Estimated by a model fitted to DFT

| crystal | space group | case | method | remark | result |
|---|---|---|---|---|---|
| Hf0.5Zr0.5O2 in hafnia's polar orthorhombic form, with Hf and Zr in alternate (001) planes | - | substitutional Sc on the Zr site adjacent to the B_Hf substitutional defect | estimated HSE06 | shallow levels aren't counted | transition level above valence band (-2/-3) 5.37 eV |
| alpha-quartz SiO2 | P3221 | nearest-neighbor pair of interstitial Cr and As at a Si site | ML-estimated HSE06 | - | reaction energy gain for As_Si(-1) + Cr_i(+1) → As_Si–Cr_i(0) 2.45 eV |
| wurtzite ZnO | P63mc | B on the Zn site paired with P substituting for O | estimated HSE06 | - | binding energy in the neutral charge state 2.51 eV |
| bulk hexagonal BN | - | nitrogen vacancy paired with interstitial cobalt | estimated HSE06 | - | defect-pair binding energy for v_N(-1) + Co_i(-1) → v_N–Co_i(-2) 2.76 eV |
| zinc-blende GaAs | - | Cr_i, q = 0 | ML-estimated r2SCAN | - | migration barrier 0.6 eV |
| LiTaO3 | R3c | La interstitial in charge state +3, rhombohedral | ML-estimated HSE06 | - | migration barrier 2.55 eV |
| ZnSe | - | interstitially diffusing Ge [0], zinc-blende | ML-predicted r2SCAN | - | energy barrier for diffusion (excluding formation) 0.6 eV |
| monoclinic ZrO2 | - | 1NN complex of the F-on-O substitution with a single Mn atom replacing Zr | estimated HSE06 | shallow levels aren't counted | thermodynamic charge transition level (+2/+1) from the valence band 0.82 eV |